amorphous Sb14Si6S38Te42 | ML-hybrid DFT (HSE06) (remark: a learned potential made the glass) | estimated electronic band gap ignoring tail states: 1.5 eV
CuMn2AlO6 (P-1) | ML-r2SCAN+U (remark: without LO-TO splitting) | highest Γ-point phonon frequency: 720 cm^-1
AgTa$_{2}$Se$_{4}$ (Pmm2) | ML-r2SCANh (remark: without LO-TO splitting) | highest Γ-point phonon frequency: 267 cm^-1
Al$_{13}$BiSe$_{12}$ (R3) | ML-DFT (r2SCAN) | K$_{0}$: 21 GPa
Li4Al3Si3O12I (P-43n) | ML-DFT (r2SCAN) (remark: without LO-TO splitting) | highest Γ-point phonon frequency: 1063 cm^-1
BaSO$_{4}$ (001) (baryte type) with a W (110) overlayer | ML-r2SCAN+rVV10 with HSE06 band edges | Schottky barrier Φ$_{n}$: 3.6 eV
K$_{2}$O (Fd$\bar{3}$m) | ML-DFT (r2SCAN) | ε$_{∞}$ (r2SCAN): 2.9
Ag$_{2}$Sn$_{10}$As$_{3}$Pt$_{15}$Se$_{15}$ (Pc) | ML-DFT (r2SCAN) | shear modulus G: 47 GPa
Y (0001) contact to monolayer PtSe$_{2}$ | ML-r2SCAN+rVV10 with HSE06 band edges (remark: this method failed a lab check) | Schottky barrier Φ$_{n}$: 1.2 eV
P63/mmc TaS2(0001) on I41/a SrMoO4(001) | ML-r2SCAN+rVV10 with HSE06 band edges (remark: this method failed a lab check) | Schottky barrier Φ$_{n}$: 3.1 eV
Pd$_{2}$PtSb (F$\bar{4}$3m) | ML-DFT (r2SCAN) | heat of formation: -0.3 eV/atom
Rb$_{4}$Au$_{2}$AsP (P$\bar{3}$m1) | ML-r2SCAN+rVV10 | electron effective mass m*: 0.3 m_0